Source of all values: a machine-learned model estimating the named method's output, not calculations or measurements. Some random noise has been added.

In the estimated HSE06 description of a complex of Al on the Si sublattice and a single Sb atom replacing Si at nearest-neighbour separation in SiGe (F-43m), the binding energy (separated minus paired, all defects neutral) is about 1.4 eV.
With the estimated r2SCAN+rVV10 functional, the work of separation after relaxation for Au(001)/rutile-type IrO2(100) with 10.6 Cl atoms per square nanometre between film and substrate (remark: this method has passed no lab check, and failed one on pairs that react) works out to about 1.9 J/m².
The estimated r2SCAN+rVV10 prediction for the relaxed adhesion energy (work per area to split the interface, minimized over which surface keeps the impurity) of PtCoO2(11-20) (delafossite structure) covered first with 1/3 ML of Cl and then with Pd(111) (remark: this method has passed no lab check, and failed one on pairs that react) is about 1.13 J/m2.
The estimated r2SCAN value of the relaxed separation work for an interface holding Si impurities at 2.3e14 cm⁻² between Bi(0001) and PtSi(111) (MnP structure) (remark: not checked against measurements) is 0.5 J/m².
